compound & method & remark & result \\
\hline
GaP/In0.875Al0.0625Ga0.0625P on InP(001) & ML-HSE06+SOC & this method failed a lab check & valence band offset ΔEv (positive if lower in In0.875Al0.0625Ga0.0625P) 0.40 eV \\
In0.4375Ga0.5625As0.5625P0.4375/In0.125Al0.0625Ga0.8125As0.5Sb0.5 heterojunction, pseudomorphic on AlAs0.625Sb0.375(001) & ML-HSE06+SOC & this method failed a lab check & valence band offset ΔEv (positive if lower in In0.125Al0.0625Ga0.8125As0.5Sb0.5) -0.52 eV \\
InAlP (In fraction 0.5)/In0.3125Al0.5Ga0.1875P heterojunction, pseudomorphic on InP(001) & ML-HSE06+SOC & this method failed a lab check & valence band offset ΔEv (positive if lower in In0.3125Al0.5Ga0.1875P) -0.11 eV \\
ZnTe/MgS0.3125Se0.4375Te0.25 heterojunction, pseudomorphic on InP(001) & ML-HSE06+SOC & this method failed a lab check & valence band offset ΔEv (positive if lower in MgS0.3125Se0.4375Te0.25) 1.31 eV \\
In0.125Al0.5625Ga0.3125As/GaAs0.9375P0.0625 on GaAs(001) & ML-HSE06+SOC & this method failed a lab check & valence band offset ΔEv (positive if lower in GaAs0.9375P0.0625) -0.24 eV \\
Cd0.125Zn0.875O/Al0.125Ga0.875N on GaN(10−10) & ML-HSE06+SOC & this method failed a lab check & valence band offset ΔEv (positive if lower in Al0.125Ga0.875N) 0.21 eV \\
Si/Ge0.96875Sn0.03125 on GaAs(001) & ML-HSE06+SOC & this method failed a lab check & valence band offset ΔEv (positive if lower in Ge0.96875Sn0.03125) -0.69 eV \\
SiGe (Ge fraction 0.65625)/SiSn (Sn fraction 0.09375) heterojunction, pseudomorphic on Ge(110) & ML-HSE06+SOC & this method failed a lab check & valence band offset ΔEv (positive if lower in Si0.90625Sn0.09375) 0.22 eV \\
SiGe (Ge fraction 0.28125)/GeSn (Sn fraction 0.03125) heterojunction, pseudomorphic on Si0.25Ge0.75(001) & ML-HSE06+SOC & this method failed a lab check & valence band offset ΔEv (positive if lower in Ge0.96875Sn0.03125) -0.60 eV \\
InGaAs (In fraction 0.375)/InAlAs (In fraction 0.875) heterojunction, pseudomorphic on GaAs(001) & ML-HSE06+SOC & this method failed a lab check & valence band offset ΔEv (positive if lower in In0.875Al0.125As) -0.08 eV \\
In0.1875Al0.6875Ga0.125As/GaAsSb (Sb fraction 0.25) heterojunction, pseudomorphic on InP(001) & ML-HSE06+SOC & this method failed a lab check & valence band offset ΔEv (positive if lower in GaAs0.75Sb0.25) -0.60 eV \\
InAlAs (In fraction 0.75)/AlAs heterojunction, pseudomorphic on InP0.75Sb0.25(001) & ML-HSE06+SOC & this method failed a lab check & valence band offset ΔEv (positive if lower in AlAs) 0.13 eV \\
In0.0625Al0.125Ga0.8125As/GaAs on GaAs(001) & ML-HSE06+SOC & this method failed a lab check & valence band offset ΔEv (positive if lower in GaAs) -0.04 eV \\
InAlN (In fraction 0.375)/AlGaN (Al fraction 0.375) heterojunction, pseudomorphic on GaN(10−10) & ML-HSE06+SOC & this method failed a lab check & valence band offset ΔEv (positive if lower in Al0.375Ga0.625N) 0.21 eV \\
Zn0.8125Mg0.1875S0.1875Te0.8125/Hg0.6875Cd0.3125S0.6875Te0.3125 heterojunction, pseudomorphic on AlSb(110) & ML-HSE06+SOC & this method failed a lab check & valence band offset ΔEv (positive if lower in Hg0.6875Cd0.3125S0.6875Te0.3125) 0.05 eV \\
Si0.65625Ge0.21875Sn0.125/Ge heterojunction, pseudomorphic on Si0.5625Ge0.4375(001) & ML-HSE06+SOC & this method failed a lab check & valence band offset ΔEv (positive if lower in Ge) -0.38 eV \\
InAlP (In fraction 0.375)/ZnMgS (Zn fraction 0.25) heterojunction, pseudomorphic on GaAs(110) & ML-HSE06+SOC & this method failed a lab check & valence band offset ΔEv (positive if lower in Zn0.25Mg0.75S) 1.65 eV \\
Si0.78125Ge0.125Sn0.09375/AlAs0.8125Sb0.1875 on Si0.6875Ge0.3125(001) & ML-HSE06+SOC & this method failed a lab check & valence band offset ΔEv (positive if lower in AlAs0.8125Sb0.1875) 0.20 eV \\
AlGaAs (Al fraction 0.25)/GaAs heterojunction, pseudomorphic on GaAs0.375P0.625(001) & ML-HSE06+SOC & this method failed a lab check & valence band offset ΔEv (positive if lower in GaAs) -0.15 eV \\
AlAs/GaPSb (Sb fraction 0.3125) heterojunction, pseudomorphic on GaAs(001) & ML-HSE06+SOC & this method failed a lab check & valence band offset ΔEv (positive if lower in GaP0.6875Sb0.3125) -0.78 eV \\
In0.125Al0.8125Ga0.0625N/AlGaN (Al fraction 0.5625) heterojunction, pseudomorphic on Al0.1875Ga0.8125N(10−10) & ML-HSE06+SOC & this method failed a lab check & valence band offset ΔEv (positive if lower in Al0.5625Ga0.4375N) -0.08 eV \\
Cd0.125Zn0.875O/Mg0.125Cd0.125Zn0.75O on GaN(0001) & ML-HSE06+SOC & this method failed a lab check & valence band offset ΔEv (positive if lower in Mg0.125Cd0.125Zn0.75O) 0.11 eV \\
InGaAs (In fraction 0.25)/InGaP (In fraction 0.8125) heterojunction, pseudomorphic on GaAs0.25Sb0.75(110) & ML-HSE06+SOC & this method failed a lab check & valence band offset ΔEv (positive if lower in In0.8125Ga0.1875P) 0.43 eV \\
Al0.75Ga0.25As0.4375P0.5625/SiGe (Ge fraction 0.4375) heterojunction, pseudomorphic on Si0.15625Ge0.84375(001) & ML-HSE06+SOC & this method failed a lab check & valence band offset ΔEv (positive if lower in Si0.5625Ge0.4375) -0.77 eV \\
GaN/In0.375Al0.5625Ga0.0625N on GaN(10−10) & ML-HSE06+SOC & this method failed a lab check & valence band offset ΔEv (positive if lower in In0.375Al0.5625Ga0.0625N) -0.03 eV \\
Hg0.4375Mg0.5625S0.375Se0.625/Hg0.125Zn0.25Cd0.625S0.875Te0.125 heterojunction, pseudomorphic on Hg0.375Cd0.625S(001) & ML-HSE06+SOC & this method failed a lab check & valence band offset ΔEv (positive if lower in Hg0.125Zn0.25Cd0.625S0.875Te0.125) -0.20 eV \\
HgCdS (Hg fraction 0.5)/In0.4375Al0.4375Ga0.125As0.8125P0.1875 heterojunction, pseudomorphic on GaSb(110) & ML-HSE06+SOC & this method failed a lab check & valence band offset ΔEv (positive if lower in In0.4375Al0.4375Ga0.125As0.8125P0.1875) -0.69 eV \\
Zn0.8125Cd0.1875Se/Al0.0625Ga0.9375As0.75Sb0.25 on GaAs(001) & ML-HSE06+SOC & this method failed a lab check & valence band offset ΔEv (positive if lower in Al0.0625Ga0.9375As0.75Sb0.25) -1.20 eV \\
ZnO/Al0.3125Ga0.6875N on AlN(10−10) & ML-HSE06+SOC & this method failed a lab check & valence band offset ΔEv (positive if lower in Al0.3125Ga0.6875N) 0.35 eV \\
AlGaAs (Al fraction 0.125)/Al0.1875Ga0.8125As0.1875P0.375Sb0.4375 heterojunction, pseudomorphic on Si0.75Ge0.25(001) & ML-HSE06+SOC & this method failed a lab check & valence band offset ΔEv (positive if lower in Al0.1875Ga0.8125As0.1875P0.375Sb0.4375) -0.44 eV \\
Al0.6875Ga0.3125As0.75P0.25/SiGe (Ge fraction 0.34375) heterojunction, pseudomorphic on GaAs(110) & ML-HSE06+SOC & this method failed a lab check & valence band offset ΔEv (positive if lower in Si0.65625Ge0.34375) -0.63 eV \\
In0.4375Ga0.5625As0.25P0.75/InAlP (In fraction 0.625) heterojunction, pseudomorphic on Ge(110) & ML-HSE06+SOC & this method failed a lab check & valence band offset ΔEv (positive if lower in In0.625Al0.375P) 0.30 eV \\